Estimates for ideal, clean interfaces

ML-estimated r2SCAN+rVV10 predicts that LiGa(110) on a KAgO(101) substrate (remark: this method failed a lab check: work of separation) has a work of separation of 0.74 J/m².